Estimated by a model fitted to DFT

{"compound": "monoclinic HfO2", "system": "Mn_Hf–H_i complex", "method": "ML-estimated HSE06", "remark": "shallow levels aren't counted", "E(-1/-2) - E_VBM [eV]": 4.47}
{"compound": "theta-Al2O3", "system": "Va_Al–Co_i complex", "method": "ML-HSE06", "remark": "shallow levels aren't counted", "E(-1/-2) - E_VBM [eV]": 3.73}